Machine-learning estimates, not calculations

When nitrogen incorporated on the carbon sublattice adjacent to sulfur incorporated on the carbon sublattice (NC–SC) in zincblende silicon carbide is calculated with ML-HSE06, the binding energy (positive if they attract) (N_C(+1) + S_C(+2) + e⁻ → N_C–S_C(+2)) is -0.48 eV.
We ran ML-estimated HSE06 on Na on Zn's site next to O on S's site in zinc-blende ZnS in F-43m (remark: shallow levels aren't counted) and found that its transition level above valence band (0/-1) is 0.61 eV.
We ran surrogate HSE06 on yttrium incorporated on the aluminum sublattice adjacent to the oxygen interstitial (Y_{Al}–O_{i}) in wurtzite aluminum nitride and found that its binding energy (positive if they attract) (Y_Al(0) + O_i(0) → Y_Al–O_i(0)) is 0.57 eV.
We ran estimated HSE06 on arsenic incorporated on the oxygen sublattice adjacent to niobium incorporated on the indium sublattice (AsO–NbIn) in cubic indium oxide and found that its binding energy (positive if they attract) (between neutral defects) is 1.98 eV.
When Ca on Si's site next to O on Si's site in α-quartz SiO2 in P3221 is calculated with surrogate HSE06, the binding energy (positive if they attract) (between neutral defects) is 3.1 eV.
We ran ML-HSE06 on phosphorus incorporated on the aluminum sublattice adjacent to the hydrogen interstitial (P_{Al}–H_{i}) in rhombohedral lanthanum aluminate (remark: shallow levels aren't counted) and found that its transition level below conduction band (+1/-1) is 0.71 eV.
We ran estimated HSE06 on tantalum incorporated on the silicon sublattice adjacent to the nickel interstitial (Ta_{Si}–Ni_{i}) in zircon (ZrSiO4) (remark: shallow levels aren't counted) and found that its transition level above valence band (+1/0) is 5.07 eV.
We ran estimated r2SCAN on diffusion of interstitial tantalum in anatase titanium dioxide (q=+2) and found that its migration barrier is 1.45 eV.
We ran ML-estimated HSE06 on Al on Hf's site next to S on O's site in HfO2 in Pca21 and found that its binding energy (positive if they attract) (Al_Hf(-1) + S_O(+2) → Al_Hf–S_O(+1)) is 1.85 eV.
We ran ML-estimated HSE06 on niobium incorporated on the tungsten sublattice adjacent to the oxygen interstitial (Nb_{W}–O_{i}) in 2H-tungsten disulfide and found that its binding energy (positive if they attract) (Nb_W(-1) + O_i(0) → Nb_W–O_i(-1)) is 0.21 eV.
When lanthanum incorporated on the zirconium sublattice adjacent to a missing hafnium atom (LaZr–VHf) in ordered Hf0.5Zr0.5O2 in Pc (an ordered alloy) is calculated with ML-estimated HSE06, the binding energy (positive if they attract) (between neutral defects) is 1.36 eV.
When diffusion of interstitial zinc in diamond-cubic carbon (q=+2) is calculated with ML-r2SCAN, the migration barrier is 1.51 eV.
We ran surrogate HSE06 on the fluorine interstitial adjacent to the iron interstitial (F_{i}–Fe_{i}) in A-lanthanum oxide and found that its binding energy (positive if they attract) (F_i(0) + Fe_i(+3) → F_i–Fe_i(+3)) is 0.65 eV.
We ran ML-HSE06 on boron incorporated on the aluminum sublattice adjacent to lithium incorporated on the aluminum sublattice (BAl–LiAl) in α-alumina in R-3c (remark: shallow levels aren't counted) and found that its transition level above valence band (0/-1) is 1.43 eV.
When Zr migration by the interstitial mechanism in WSe2 in P63/mmc (bulk 2H, charge +1) is calculated with surrogate HSE06, the migration barrier is 1.75 eV.
When diffusion of interstitial ruthenium in wurtzite beryllium oxide (q=+1) is calculated with ML-r2SCAN, the migration barrier is 1.57 eV.